Compound & Space group & System & Method & Remark & Ionisation energy [eV] \\
\hline
As1 Cs3 Te3 & P2$_{1}$/m, No. 11 & (1 0 $\bar{2}$)-oriented surface & ML-r2SCAN+rVV10 & - & 3.65 \\
SrAsS3 & P21/c & (011) surface & ML-r²SCAN & - & 5.81 \\
Ag2CuTaTe4 & P-42m & (100) surface & ML-r²SCAN & - & 4.38 \\
Rb3TlI4 & R-3m & (01-18) surface & ML-r2SCAN+rVV10 & - & 5.50 \\
Ba2NiTeO6 & R-3m & (01-12) surface & ML-r²SCAN & - & 4.35 \\
B5 Ca1 F3 O7 & Cmc2$_{1}$, No. 36 & (1 3 1)-oriented surface & ML-r²SCAN & - & 7.85 \\
Cr1 Li1 Te2 & P$\bar{3}$m1, No. 164 & (01$\bar{1}$3)-oriented surface & ML-r²SCAN & - & 4.67 \\
Cs2 Hf1 O3 & Cmce, No. 64 & (0 4 1)-oriented surface & ML-r2SCAN+rVV10 & - & 3.66 \\
As1 O4 Rb1 Sr1 & R$\bar{3}$, No. 148 & (21$\bar{3}$1)-oriented surface & ML-r2SCAN+U & - & 5.36 \\
CsTaN2 & Fd-3m & (111) surface & ML-r²SCAN & - & 2.62 \\
I4 Rb1 Tm1 & C2/c, No. 15 & (1 1 0)-oriented surface & ML-r2SCAN+rVV10 & 4f levels left out & 6.03 \\
Gd3B5O12 & Ia-3d & (110) surface & ML-r²SCAN & - & 6.37 \\
Li2ZnSiO4 & Pmn21 & (110) surface & ML-r²SCAN & - & 6.04 \\
O6 Pt2 Ti1 & Pmn2$_{1}$, No. 31 & (0 1 0)-oriented surface & ML-r2SCAN+U & - & 7.03 \\
Ba2 In2 O5 & P4/mmm, No. 123 & (1 1 3)-oriented surface & ML-r²SCAN & - & 4.37 \\
Fe1 La5 Mg9 N12 & Immm, No. 71 & (0 0 1)-oriented surface & ML-r²SCAN & - & 2.61 \\
O5 Sr1 Y2 Zn1 & Pnma, No. 62 & (0 1 1)-oriented surface & ML-r²SCAN & - & 4.85 \\
Ni1 O6 Y2 & P4$_{2}$/mnm, No. 136 & (1 1 0)-oriented surface & ML-r2SCAN+U+rVV10 & - & 6.16 \\
O9 P2 Th2 & Cmce, No. 64 & (1 0 1)-oriented surface & ML-r2SCAN+rVV10 & - & 6.89 \\
Al2 Na2 S3 Se1 & C2, No. 5 & (4 0 $\bar{1}$)-oriented surface & ML-r2SCAN+rVV10 & - & 5.54 \\
B3 Ba3 S9 Y1 & R$\bar{3}$, No. 148 & (3$\bar{2}$$\bar{1}$2)-oriented surface & ML-r²SCAN & - & 5.48 \\
Ag6 Cd1 Hg2 Sn3 Te12 & I$\bar{4}$2m, No. 121 & (1 0 2)-oriented surface & ML-r²SCAN & - & 5.24 \\
K1 La1 Li2 Sb2 & P$\bar{3}$m1, No. 164 & (11$\bar{2}$0)-oriented surface & ML-r²SCAN & - & 3.80 \\
K3TbF6 & P21/c & (210) surface & ML-r²SCAN & 4f levels left out & 7.25 \\